cubic YPd<sub>3</sub> (100) covered by cubic NdSe (100) | ML-r²SCAN+rVV10 (remark: this method failed a lab check) | work of separation 2.5 J m⁻²